Task: estimate the ML-r²SCAN result for Ta3P2B2 in Pmmm.
Answer: formation energy per atom -0.72 eV/atom

Q: What does ML-r2SCAN with HSE06 band edges give for a tungsten atom occupying an antimony lattice site (WSb) in Ca5Sb4O15 in P-3m1 (remark: further charges may be stable)?
A: The (+1/0) defect level above the top of the valence band is 3.19 eV.

Task: estimate the ML model of a learned potential result for Al2O3–TiO2–SiO2–Sc2O3 glass (21.2 mol% Al2O3, 39.7 mol% TiO2, 27.8 mol% SiO2, 11.3 mol% Sc2O3).
Answer: density ρ 3.28 g/cm3

Q: What does ML-r2SCAN+rVV10 with HSE06 band edges give for orthorhombic V3B4(001)/rhombohedral Ba2NF(10-14) (remark: this method failed a lab check)?
A: The n-type Schottky barrier height is -0.03 eV.

Q: What does an ML model of a learned potential give for As79Ga21 glass?
A: The density ρ is 4.68 g/cm3.

Q: What does ML-r²SCAN give for La2GaZn3Sc4 in P-4m2?
A: The formation energy per atom is -0.34 eV/atom.

Task: estimate the ML-r2SCAN+rVV10 result for tetragonal Sr4As2O(001) on a tetragonal ZrO2(001) substrate (remark: this method failed a lab check).
Answer: work of separation per unit area 0.98 J m-2

Task: estimate the ML-r²SCAN result for CaVAsO6 in P-31c (remark: without LO-TO splitting).
Answer: top zone-centre optical mode 753 cm⁻¹

Task: estimate the ML-r2SCAN+rVV10 result for C10H40Mn2N10O6Sn2 in P-1.
Answer: formation energy per atom -0.39 eV/atom

Q: What does ML-r²SCAN give for KCa2NpO6 in R3?
A: The electron band mass is 48 m0.

Q: What does ML-r2SCAN+rVV10 with HSE06 band edges give for a film of hexagonal MoTe2(0001) on orthorhombic Si2N2O(110)?
A: The valence-band edge of the film above that of the substrate is 1.72 eV.

Task: estimate the ML-r2SCAN+rVV10 with HSE06 band edges result for interstitial H in AgCd2InS4 in I-42m (in the growth that favours it most) (remark: further charges may be stable).
Answer: formation energy (EF = Eg/2) 1.09 eV